Machine-learning estimates, not calculations

HfZrO4 (space group Pc), Si on Hf's site next to interstitial Fe, an ordered alloy by estimated hybrid DFT (HSE06) => binding energy (positive if they attract) (Si_Hf(-2) + Fe_i(0) → Si_Hf–Fe_i(-2)) 1.02 eV
tetragonal rutile tin dioxide, defect pair of S substituting for O and the Na interstitial by ML-predicted hybrid DFT (HSE06) => binding energy (positive if they attract) (S_O(+4) + Na_i(+1) → S_O–Na_i(+5)) -0.93 eV
diamond cubic silicon, defect pair of a substitutional Pd impurity and the Li interstitial by ML-estimated hybrid DFT (HSE06) => binding energy (positive if they attract) (Pd_Si(-1) + Li_i(+1) → Pd_Si–Li_i(0)) 0.68 eV
wurtzite gallium nitride (space group P6₃mc, no. 186), Pᵢ migration, +1 charge state by ML-predicted DFT (r2SCAN) => migration barrier 1.19 eV